InGaAs (In fraction 0.5)/AlSb heterojunction, pseudomorphic on AlSb(001) | ML-HSE06 + SOC (remark: this method failed a lab check) | CBO (AlSb relative to In0.5Ga0.5As) 1.40 eV
GaSe monolayer/Ti3C2Cl2 | ML-r2SCAN+rVV10 with HSE06 band edges (remark: this method failed a lab check) | Schottky barrier to the conduction band 1.24 eV
orthorhombic Hf2Ta3VZn16Co8 (space group Pmma) | ML-r2SCAN | shear modulus G 69 GPa
monoclinic K2WO3S (space group C2/m), temperature: 300 | ML-r2SCAN | direction-averaged phonon thermal conductivity of the isotopically pure crystal at 300 K from the Boltzmann transport equation with r2SCAN 0.69 W/(m K)
hexagonal Ti3SnC2 (space group P63/mmc), neutral V_Ti, under titanium-rich conditions | ML-r2SCAN | defect formation enthalpy ΔHf 4.66 eV
orthorhombic FIO3 (space group P212121) | ML-HSE06+D3 | estimated energy gap 3.91 eV
rhombohedral Hf2Cu17(02-21) surface (space group R-3m) | ML-r2SCAN | surface energy 1.77 J/m2
amorphous Hf74Ba26 oxide | ML-r2SCAN with HSE06's shift (remark: a learned potential made the glass; this method failed a lab check) | estimated Tauc gap 5.49 eV